props['TbMnNiF₉']['ML-estimated melting point'] = '760 K'
Si0.63Ge0.37 exhibits an ML-estimated melting point of 1414 kelvins.
Datasheet — SrTaF₇
ML-estimated melting point T_m ........ 835 K